Rough figures, taken from calculations and perturbed at random.

Modelling Zr migration by the vacancy mechanism in W (Im-3m, bcc, on W's site, paired with a vacancy of W) with approximate r2SCAN, one finds that the vacancy formation energy is 3.62 eV.
Using approximate r2SCAN, we find that the vacancy formation energy for Ga migration by the vacancy mechanism in Mo (Im-3m, bcc, on Mo's site, paired with a vacancy of Mo) is about 3.06 eV.
What does approximate r2SCAN give for the vacancy formation energy of diffusion of Ta-site Cr via Ta vacancies in bcc Ta (#229)? 3.07 eV.
According to approximate r2SCAN, the vacancy formation energy for Ni migration by the vacancy mechanism in Cu (Fm-3m, fcc, on Cu's site, paired with a vacancy of Cu) equals about 1.0 eV.
For reference, the approximate r2SCAN vacancy formation energy for diffusion of W-site Ta via W vacancies in bcc W (#229) is 4.8 eV.
The approximate r2SCAN functional places the vacancy formation energy for diffusion of Ta-site Ti via Ta vacancies in bcc Ta (#229) at about 2.75 eV.
The approximate r2SCAN prediction for the vacancy formation energy of diffusion of Ag-site In via Ag vacancies in fcc Ag (#225) is 0.5 eV.
System: diffusion of Ir-site Si via Ir vacancies in fcc Ir (#225); functional: approximate r2SCAN; vacancy formation energy: about 1.64 eV.
The table lists the approximate r2SCAN vacancy formation energy for diffusion of Ag-site Ta via Ag vacancies in fcc Ag (#225) (remark: The lowest form has the vacancy as far from the guest as the definition allows, so they may repel, and be kept together only by the definition) as 1.02 eV.
Property: vacancy formation energy; system: diffusion of W-site vanadium via W vacancies in bcc W (#229); approximate r2SCAN value: 3.65 eV.
Property: vacancy formation energy; system: Mo migration by the vacancy mechanism in W (Im-3m, bcc, on W's site, paired with a vacancy of W); approximate r2SCAN value: 3.96 eV.
Note on diffusion of Al-site Zr via Al vacancies in fcc Al (#225): vacancy formation energy with approximate r2SCAN is about 0.72 eV.
As for diffusion of Ti-site Ge via Ti vacancies in hcp Ti (#194), the vacancy formation energy with approximate r2SCAN comes out at 2.39 eV.
The predicted vacancy formation energy for diffusion of Al-site Au via Al vacancies in fcc Al (#225), using approximate r2SCAN, is 0.3 eV.
The value we adopt for the approximate r2SCAN vacancy formation energy of diffusion of Rh-site Mg via Rh vacancies in fcc Rh (#225) is about 1.71 eV.
As for vanadium migration by the vacancy mechanism in Rh (Fm-3m, fcc, on Rh's site, paired with a vacancy of Rh), the vacancy formation energy with approximate r2SCAN comes out at about 1.9 eV.
Evaluating the vacancy formation energy for diffusion of Ta-site vanadium via Ta vacancies in bcc Ta (#229) with approximate r2SCAN gives 2.78 eV.
